These calculated values have been blurred a little, so none is exact.

In this work, the single-vacancy formation energy for Al migration by the vacancy mechanism in Ru (P63/mmc, hcp, on Ru's site, paired with a vacancy of Ru) at the approximate r2SCAN meta-GGA level is about 3.12 eV.
Entry for Nb migration by the vacancy mechanism in Rh (Fm-3m, fcc, on Rh's site, paired with a vacancy of Rh): approximate r2SCAN meta-GGA single-vacancy formation energy = 1.67 eV.
For V_{Nb}-mediated Co_{Nb} diffusion in Nb, the approximate r2SCAN meta-GGA single-vacancy formation energy is 2.7 eV.
The single-vacancy formation energy obtained with approximate r2SCAN meta-GGA for V_{Au}-mediated Ru_{Au} diffusion in Au is about 0.35 eV.
For V_{Ti}-mediated Ta_{Ti} diffusion in hcp Ti (P63/mmc), approximate r2SCAN meta-GGA gives the single-vacancy formation energy as about 2.85 eV.
Approximate r2SCAN meta-GGA | V_{Ag}-mediated Re_{Ag} diffusion in Ag (remark: The lowest form has the vacancy as far from the guest as the definition allows, so they may repel, and be kept together only by the definition) | single-vacancy formation energy | 0.86 eV
The approximate r2SCAN meta-GGA number for the single-vacancy formation energy of Ni migration by the vacancy mechanism in Cu (Fm-3m, fcc, on Cu's site, paired with a vacancy of Cu) is 1.18 eV.
